Crystal & Functional & Remark & Electron barrier height [eV] \\
\hline
Zr2Cu deposited on AlGaN2(10-10) & ML-r²SCAN with HSE06 band edges & this method failed a lab check & 1.5 \\
Fe3Si on Si(001), with segregated As & ML-r²SCAN with HSE06 band edges & this method failed a lab check & 0.4 \\
ZrRu2 deposited on AlGaAs2(110) & ML-r²SCAN with HSE06 band edges & this method failed a lab check & 0.7 \\
Ti2AlN deposited on diamond(110) & ML-r²SCAN with HSE06 band edges & this method failed a lab check & 4.4 \\
NiZn deposited on SiGe(100) & ML-r²SCAN with HSE06 band edges & this method failed a lab check & 0.6 \\
ZrB12 deposited on β-Ga2O3(100) & ML-r²SCAN with HSE06 band edges & this method failed a lab check & 0.1 \\
MnSi deposited on β-Ga2O3(100) & ML-r²SCAN with HSE06 band edges & this method failed a lab check & 0.2 \\
Ti5Sn3 on AlN(0001) & ML-r²SCAN with HSE06 band edges & this method failed a lab check & 2.2 \\
YGe on GaP(001) & ML-r²SCAN with HSE06 band edges & this method failed a lab check & 0.9 \\
LaGa2 on GaN(10-10) & ML-r²SCAN with HSE06 band edges & this method failed a lab check & 1.0 \\
Eu on Ge(001) & ML-r²SCAN with HSE06 band edges & this method failed a lab check & 0.3 \\
TiFe deposited on GaN(0001) & ML-r²SCAN with HSE06 band edges & this method failed a lab check & 0.4 \\
Hf5Sn3 deposited on AlGaN2(0001) & ML-r²SCAN with HSE06 band edges & this method failed a lab check & 1.0 \\
Zr2Pd deposited on InAlAs2(001) & ML-r²SCAN with HSE06 band edges & this method failed a lab check & 0.4 \\
YC2 deposited on Si(111), with segregated Sb & ML-r²SCAN with HSE06 band edges & this method failed a lab check & 0.3 \\
Zr5Ge3 on c-BN(001) & ML-r²SCAN with HSE06 band edges & this method failed a lab check & 3.2 \\
RhTe2 deposited on Si(111), with segregated Zn & ML-r²SCAN with HSE06 band edges & this method failed a lab check & 0.6 \\
V3Sb deposited on In2AsP(001) & ML-r²SCAN with HSE06 band edges & this method failed a lab check & 0.0 \\
Ru on β-Ga2O3(-201) & ML-r²SCAN with HSE06 band edges & this method failed a lab check & 0.9 \\
WNi4 deposited on Si(110), with segregated Se & ML-r²SCAN with HSE06 band edges & this method failed a lab check & 0.4 \\
VRh on BeTe(001) & ML-r²SCAN with HSE06 band edges & this method failed a lab check & 2.1 \\
ZrTe3 on AlP(001) & ML-r²SCAN with HSE06 band edges & this method failed a lab check & 0.6 \\
Ti2AlN deposited on ZnO(0001) & ML-r²SCAN with HSE06 band edges & this method failed a lab check & -0.6 \\
ZrRu2 deposited on Si(110), with segregated Ca & ML-r²SCAN with HSE06 band edges & this method failed a lab check & 0.4 \\